Estimated by a model fitted to DFT

crystal & symmetry & case & functional & remark & result \\
\hline
α-quartz O$_{2}$Si & - & Nb-Nb pair ($\mathrm{Nb_{Si}}$–$\mathrm{Nb_{Si}}$) & estimated HSE06 & - & E$_{bind}$ for ($\mathrm{Nb_{Si}}$-$\mathrm{Nb_{Si}}$) (q = -2) from $\mathrm{Nb_{Si}}$ (q = -1) + $\mathrm{Nb_{Si}}$ (q = -1) (> 0 is attractive) 0.44 eV \\
monoclinic HfO$_{2}$ & #14 & Na-N pair ($\mathrm{Na_{i}}$–$\mathrm{N_{i}}$) & ML-predicted HSE06 & shallow levels aren't counted & trap level E$_{t}$ − E$_{v}$ (3+/2+) 1.8 eV \\
beta-Ga$_{2}$O$_{3}$ & #12 & O-S pair ($\mathrm{O_{i}}$–$\mathrm{S_{O}}$) & ML-estimated HSE06 & - & E$_{bind}$ for ($\mathrm{S_{O}}$-$\mathrm{O_{i}}$) (q = -2) from $\mathrm{S_{O}}$ (q = 0) + $\mathrm{O_{i}}$ (q = -2) (> 0 is attractive) 0.48 eV \\
wurtzite OZn & - & N-Hf pair ($\mathrm{N_{O}}$–$\mathrm{Hf_{Zn}}$) & ML-predicted HSE06 & shallow levels aren't counted & trap level E$_{t}$ − E$_{v}$ (2+/+) 0.09 eV \\
rock-salt MgO & - & S-Ge pair ($\mathrm{S_{O}}$–$\mathrm{Ge_{Mg}}$) & surrogate HSE06 & shallow levels aren't counted & trap level E$_{t}$ − E$_{v}$ (−/2−) 6 eV \\
c-In$_{2}$O$_{3}$ & - & complex of an interstitial vanadium atom and a Zr dopant on an In site & ML-estimated HSE06 & shallow levels aren't counted & trap level E$_{t}$ − E$_{v}$ (3+/2+) 1.98 eV \\
ZB AsGa & - & Si-Hf pair ($\mathrm{Si_{As}}$–$\mathrm{Hf_{Ga}}$) & surrogate HSE06 & - & E$_{bind}$ for neutral pair from neutral constituents (> 0 is attractive) 1.76 eV \\
rutile TiO2 & P42/mnm & Ba on Ti's site next to interstitial H & ML-HSE06 & - & E$_{bind}$ for ($\mathrm{Ba_{Ti}}$-$\mathrm{H_{i}}$) (q = -1) from $\mathrm{Ba_{Ti}}$ (q = -2) + $\mathrm{H_{i}}$ (q = +1) (> 0 is attractive) 0.19 eV \\
m-O$_{2}$Zr & - & complex of an interstitial vanadium atom and an interstitial vanadium atom & ML-HSE06 & shallow levels aren't counted & trap depth E$_{c}$ − E$_{t}$ (2+/+) 1.38 eV \\
tetragonal SrTiO3 & I4/mcm & Al on Ti's site next to Ga on Ti's site & ML-HSE06 & - & E$_{bind}$ for ($\mathrm{Al_{Ti}}$-$\mathrm{Ga_{Ti}}$) (q = 0) from $\mathrm{Al_{Ti}}$ (q = -1) + $\mathrm{Ga_{Ti}}$ (q = +1) (> 0 is attractive) 0.53 eV \\
zinc-blende SZn & - & Li-Cd pair ($\mathrm{Li_{i}}$–$\mathrm{Cd_{Zn}}$) & ML-HSE06 & - & E$_{bind}$ for neutral pair from neutral constituents (> 0 is attractive) 0.21 eV \\
zircon-type HfO$_{4}$Si & - & vacancy-Sc pair ($\mathrm{Vac_{Si}}$–$\mathrm{Sc_{Hf}}$) & surrogate HSE06 & shallow levels aren't counted & trap level E$_{t}$ − E$_{v}$ (0/−) 1.08 eV \\